Estimated by a model fitted to DFT

{"formula": "Cmcm SrSn(010) on R-3 CaSnO3(01-12)", "xc": "ML-estimated r2SCAN+rVV10", "remark": "this method failed a lab check: work of separation", "W_sep [J m⁻²]": 0.93}
{"formula": "cubic La2O3(110)/TlBr(110)", "xc": "ML-estimated r2SCAN+rVV10", "W_sep [J m⁻²]": 0.8}
{"formula": "YN(100)/RbCl(100)", "xc": "ML-estimated r2SCAN+rVV10", "W_sep [J m⁻²]": 0.26}
{"formula": "Ti3AlN(110)/TiB2(10-11)", "xc": "ML-estimated r2SCAN+rVV10", "W_sep [J m⁻²]": 4.55}
{"formula": "RuO2(100)/hexagonal CdSe(11-20)", "xc": "ML-estimated r2SCAN+rVV10", "remark": "this method failed a lab check: work of separation", "W_sep [J m⁻²]": 0.53}
{"formula": "TiTc(100)/rock-salt NbN(100)", "xc": "ML-estimated r2SCAN+rVV10", "W_sep [J m⁻²]": 6.21}
{"formula": "Ni3P(101)/CaTi2O4(010)", "xc": "ML-estimated r2SCAN+rVV10", "W_sep [J m⁻²]": 2.28}
{"formula": "P63/mcm Nb5N6(0001) on Fd-3m LiGa(111)", "xc": "ML-estimated r2SCAN+rVV10", "W_sep [J m⁻²]": 2.7}
{"formula": "Au(110)/GaAsO4(01-12)", "xc": "ML-estimated r2SCAN+rVV10", "remark": "this method failed a lab check: work of separation", "W_sep [J m⁻²]": 0.79}
{"formula": "Ru(0001) deposited on Si-terminated Mo5Si3(110)", "xc": "ML-estimated r2SCAN+rVV10", "remark": "this method has passed no lab check, and failed one on pairs that react", "W_sep [J m⁻²]": 4.43}
{"formula": "TiSi2(001) (Fddd)/Pt3Ge(211)", "xc": "ML-estimated r2SCAN+rVV10", "W_sep [J m⁻²]": 3.86}
{"formula": "Cc Cu2GeSe3(010) on I-42d ZnSiAs2(110)", "xc": "ML-estimated r2SCAN+rVV10", "W_sep [J m⁻²]": 1.51}